ML-evGW0 gives Cs2RbAg3Bi2 intermetallic [R-3m] a predicted E_gap of 1.94 eV. an ML model of a learned potential predicts that amorphous Ge89Y11 oxynitride with 37% N has a density ρ of 4.14 g/cm^3. ML-DFT (r2SCAN) gives the nickel selenide Ni6Se7 [R-3] a predicted E_gap of 0.00 eV. ML-DFT (r2SCAN) gives the neutral V_La defect in Ac2La3Ta9GaN21 [P2_12_12] (La-rich) a defect formation energy of 8.24 eV. ML-hybrid DFT (HSE06) predicts that the lithium manganese molybdenum oxide Li3Mn3Mo2O14 [P2/c] has an electronic part of the relative permittivity (εel) of 5.09. ML-DFT (r2SCAN) gives La3CuGeS7 [P6_3] an electronic part of the relative permittivity (εel) of 6.78. ML-r2SCAN+rVV10 predicts that the francium potassium phosphide FrK2P [Pmmn] has a formation energy from the elements of -0.36 eV per atom. ML-r2SCAN with HSE06 band edges gives a PdSn contact on InAlP2(110) (remark: this method failed a lab check) an n-type Schottky barrier of 1.20 eV. ML-DFT (r2SCAN) predicts that InIr2B2 [I4/mmm] has an electrical resistivity at 300 K of 16.9 uOhm cm. ML-DFT (r2SCAN) predicts that CdY/a-Al2O3 (remark: a learned potential made the glass) has a work of separation W_sep without relaxation of 2.78 J/m^2. ML-r2SCAN+rVV10 predicts that F-43m BN(110) on P4/nmm BiOBr(001) (remark: this method failed a lab check) has a work of separation of 0.25 J/m^2. ML-r2SCAN+rVV10 with HSE06 band edges predicts that Fm-3m BaO(100) on I4/mmm Ca4As2O(001) has a barrier height for holes going from BaO to Ca4As2O of -2.28 eV. ML-r2SCAN+rVV10 with HSE06 band edges predicts that a TbAs(100) [Fm-3m] contact to As2S3(010) [P2_1/c] (remark: this method failed a lab check; 4f levels left out) has an n-type Schottky barrier of 0.74 eV. ML-r2SCAN+rVV10 with HSE06 band edges predicts that 4H SiC(11-20) on R-3m KDyS2(10-14) (remark: 4f levels left out) has a barrier height for holes going from SiC to KDyS2 of 0.66 eV. ML-DFT (r2SCAN) gives SrPdO4 [I41/amd] (at 300 K) a lattice thermal conductivity without isotope scattering of 6.0 W/m·K. ML-DFT (r2SCAN) gives crystalline Cr on amorphous HfSiO4 with 2 O/nm² between them (remark: a learned potential made the glass; this method failed a lab check) an effective workfunction Φ_eff of 4.34 eV. ML-r2SCAN+rVV10 gives C17H16O2 [P-1] a predicted E_gap of 2.88 eV. ML-hybrid DFT (HSE06) gives the C_O defect in PdGeO4 [C2/m] (remark: further charges may be stable) a (0/-1) defect level above the top of the valence band of 2.31 eV. an ML model of the study of a defect (r2SCAN, against HSE06's band edges) gives the Mn_Fe defect in FeSi6P4 [P1] (remark: further charges may be stable) a defect formation enthalpy at mid-gap EF under the growth conditions most favourable to the defect of 0.11 eV. ML-DFT-PBEsol predicts that Ta36SnSi17S18 [P-6m2] has an elastic shear modulus of 76 GPa. ML-r2SCAN+rVV10 gives melt-quenched amorphous 76.8HfO2–13.7ZrO2–5.3Y2O3–4.2TiO2 (mol%) (remark: a learned potential made the glass) a Young's modulus E of 144 GPa. ML-r2SCAN+rVV10 predicts that C4H6Ag2Nb4N6O13 [P-1] has a predicted E_gap of 2.05 eV. an ML model of a dielectric-dependent hybrid + SOC predicts that K0.5Ag0.5NbO3/Sr0.5Ca0.5SnO3 on PrScO3(001) (remark: this method failed a lab check) has a barrier height for electrons going from K0.5Ag0.5NbO3 to Sr0.5Ca0.5SnO3 of 0.83 eV. ML-DFT (r2SCAN) predicts that the (101) facet of strontium scandium oxide Sr2Sc2O5 [Imma] has a surface formation energy of 1.04 J/m^2. ML-hybrid DFT (HSE06) predicts that the V_Sr defect in strontium scandium zirconium nitride SrScZrN3 [P2/c] (remark: further charges may be stable) has a (0/-1) defect level above the top of the valence band of 0.00 eV. ML-DFT (r2SCAN) gives La2MgSiN [P4/mmm] a bulk modulus of 83 GPa. ML-r2SCAN+rVV10 gives melt-quenched amorphous 34.9In2O3–23.8B2O3–23.8ZnO–17.5SnO2 (mol%) (remark: a learned potential made the glass) a Young's modulus E of 96 GPa. ML-PBEsol + SOC predicts that the lanthanum indium bismuth telluride LaIn6BiTe4 [P222_1] has an electrical resistivity at 300 K of 82 uOhm cm. ML-r2SCAN+U gives the neutral V_Sr defect in SrFeClF3 [P6_3/m] (Sr-rich) a defect formation energy of 7.16 eV. ML-r2SCAN on a learned potential's paths predicts that V_K migration in potassium cadmium tin telluride K2CdSnTe4 [I-42m] (ion charge: 1, path: the easiest) has an Em of 0.68 eV. ML-r2SCAN+rVV10 with HSE06 band edges gives R-3m Bi(0001) on Fd-3m La2Zr2O7(110) (remark: this method failed a lab check) an n-type Schottky barrier of 2.73 eV. ML-hybrid DFT (HSE06) predicts that the Ga_Cd defect in cadmium zinc selenide Cd2ZnSe3 [Imm2] (remark: further charges may be stable) has a (+1/0) defect level above the top of the valence band of 1.72 eV.